crystalline NiOs on a HfO2 substrate, with 4.5 O/nm² at the interface by ML-DFT (r2SCAN) (remark: a learned potential made the glass) -> unrelaxed work of separation 2.10 J/m²
amorphous Si30.4Y4.1O62.2N3.3 by ML-hybrid DFT (HSE06) (remark: a learned potential made the glass) -> predicted gap with tail states 5.32 eV